Estimated by a model fitted to DFT

When PbBi2S4(001)/LaCuOS(001) is calculated with ML-estimated r2SCAN+rVV10, the work of separation is 1.07 J/m².

When Be(0001)/V2C(111) (ζ-Fe2N structure) is calculated with ML-estimated r2SCAN+rVV10 (remark: this method has passed no lab check, and failed one on pairs that react), the work of separation is 3.35 J/m².

We ran ML-estimated r2SCAN+rVV10 on Fm-3m Au(110) on R-3m Sr3V2O8(01-15) (remark: this method failed a lab check: work of separation) and found that its work of separation is 0.76 J/m².

We ran ML-estimated r2SCAN+rVV10 on KErS2(10-14)/BaF2(110) and found that its work of separation is 0.65 J/m².

When Ti5Se4(110)/monoclinic HfO2(10-1) is calculated with ML-estimated r2SCAN+rVV10 (remark: this method failed a lab check: work of separation), the work of separation is 1.23 J/m².

We ran ML-estimated r2SCAN+rVV10 on Fm-3m DyH2(111) on P3121 AlPO4(0001) (remark: this method failed a lab check: work of separation) and found that its work of separation is 1.51 J/m².

When Bi2Se3(0001)/GaAs(111)A is calculated with ML-estimated r2SCAN+rVV10, the work of separation is 0.35 J/m².

We ran ML-estimated r2SCAN+rVV10 on TbZn(100)/Al(111) and found that its work of separation is 2.46 J/m².

When VB2(10-11)/KLaTe2(11-20) is calculated with ML-estimated r2SCAN+rVV10 (remark: this method failed a lab check: work of separation), the work of separation is 0.9 J/m².

We ran ML-estimated r2SCAN+rVV10 on Pm-3m HfIr3(111) on Pm-3m RuAl(111) and found that its work of separation is 4.7 J/m².

We ran ML-estimated r2SCAN+rVV10 on I4/mmm TiGa3(001) on Cmcm CrB(021) and found that its work of separation is 5.47 J/m².

When Mg(0001)/TaN(11−20) (ε-TaN structure) is calculated with ML-estimated r2SCAN+rVV10 (remark: this method has passed no lab check, and failed one on pairs that react), the work of separation is 2.03 J/m².

When InTaO4(010)/BaNiF6(10-10) is calculated with ML-estimated r2SCAN+rVV10, the work of separation is 0.56 J/m².

When Na(110)/Pd-terminated PdCoO2(0001) (delafossite structure) is calculated with ML-estimated r2SCAN+rVV10 (remark: this method has passed no lab check, and failed one on pairs that react), the work of separation is 1.87 J/m².

When I41/amd Sn(100) on Pm-3m RuAl(100) is calculated with ML-estimated r2SCAN+rVV10, the work of separation is 4.44 J/m².

We ran ML-estimated r2SCAN+rVV10 on AuSn(0001)/Cu2SnTe3(101) and found that its work of separation is 1.22 J/m².